| formula | symmetry | system | functional | remark | result |
|---|---|---|---|---|---|
| amorphous AlSiO<sub>x</sub>N<sub>y</sub> (Al:Si = 68:32, O:N = 79:21) | - | - | ML-r2SCAN meta-GGA | a learned potential made the glass | formation energy per atom -2.61 eV atom⁻¹ |
| monolayer MoTe2 on In(101) | - | - | ML-r²SCAN+rVV10 | - | unrelaxed work of separation W<sub>sep</sub> 0.45 J m⁻² |
| Rb<sub>2</sub>K<sub>2</sub>ZnSb<sub>2</sub> | R-3m, rhombohedral | - | ML-HSE06 hybrid DFT | - | predicted VBM–CBM gap 1.45 eV |
| Fe/ZrO<sub>2</sub> interface | - | - | ML-r2SCAN meta-GGA | a learned potential made the glass | unrelaxed work of separation 2.35 J m⁻² |
| Ni(111) on VB(101) (CrB structure) | - | - | ML-r²SCAN+rVV10 | this method failed a lab check | interfacial cleavage energy 4.60 J m⁻² |
| Sb (elemental antimony) | R-3m, rhombohedral | dilute Ni impurity | ML-r²SCAN+rVV10 | - | dissolution energy from the elemental solute 0.98 eV |
| LaSc3AlB3O12 | Aea2 | - | ML-r2SCAN meta-GGA | - | ε<sub>s</sub> 15.3 |
| Sc4Ti3O12 | Pc | Nb on Ti's site, in the growth that favours it most | ML-r²SCAN with HSE06 band edges | further charges may be stable | defect formation energy at mid-gap -0.50 eV |
| NbSn<sub>2</sub>–GaP(110) interface | - | - | ML-r²SCAN with HSE06 band edges | this method failed a lab check | barrier height Φ<sub>Bn</sub> 1.31 eV |
| CaF2 | Fm-3m | (111) surface | ML-r2SCAN meta-GGA | - | ionisation energy 8.53 eV |
| Ca<sub>2</sub>N/1L-WS<sub>2</sub> contact | - | - | ML-r²SCAN+rVV10 with HSE06 band edges | this method failed a lab check | barrier height Φ<sub>Bn</sub> 0.42 eV |
| InGaAs (In fraction 0.625)/InGaP (In fraction 0.75) heterojunction grown on GaAs(001) | - | - | ML-HSE06 + spin-orbit coupling | this method failed a lab check | conduction band discontinuity ΔE<sub>c</sub> (positive if higher in the second layer) 0.42 eV |